None of the values below was calculated or measured; each is a machine-learned estimate of what the named method would yield. Some random noise has been added.

The ML-r2SCAN+rVV10 value of the relaxed separation work for Ba(110) on Zr-ended ZrB2(0001) (aluminium diboride structure) with O at a coverage of 2.17 ML where the two meet (remark: this method has passed no lab check, and failed one on pairs that react) is about 2.4 J/m2.
For the relaxed separation work for RuAl(110) on NiGe(011) (MnP structure) with F at 0.14 monolayer coverage where the two meet (remark: this method has passed no lab check, and failed one on pairs that react), the ML-r2SCAN+rVV10 value is about 2.4 J/m2.
The predicted separation energy per unit area (after relaxation, impurity kept on the side that minimizes the energy) for the Pd(111)-on-cubic perovskite-type KTaO3(110) interface carrying H at 1/3 monolayer coverage (remark: this method failed a lab check: a work of adhesion's change between two substrates), using ML-r2SCAN+rVV10, is 0.7 J/m2.
Next is Sn(100) on rhombohedral MoB2-type MoB2(10-14) with a sheet density of 1.3e15 H atoms per cm² between them (remark: this method has passed no lab check, and failed one on pairs that react), where ML-r2SCAN+rVV10 puts the work of adhesion (energy per area to part the interface into relaxed surfaces, leaving the impurity where the energy is lower) at about 0.5 J/m2.
The predicted relaxed work of adhesion for the In(101)/LiF(001) (rock salt structure) interface with a sheet density of 5.4e14 N atoms per cm² (remark: this method failed a lab check: a work of adhesion's change between two substrates), using ML-r2SCAN+rVV10, is 0.6 J/m².
Estimated relaxed adhesion energy (work per area to split the interface, minimized over which surface keeps the impurity) for Ca(001) on ScB2(10-11) (aluminium diboride structure) with 2.4 atoms/nm² of H between them (remark: this method has passed no lab check, and failed one on pairs that react) (ML-r2SCAN+rVV10): about 1.4 J/m2.
For the relaxed work of separation of Al-ended Ti2AlC(0001) (211 MAX structure) covered first with N at an areal density of 8.3 nm^-2 and then with Pb(111) (remark: not checked against measurements), ML-r2SCAN yields 0.2 J/m².
Within the ML-r2SCAN approximation, the relaxed work of separation for β-gallia-type Ga2O3(100) covered first with Al at an areal density of 2.3 nm^-2 and then with Ca(001) (remark: not checked against measurements) takes the value about 1.6 J/m².
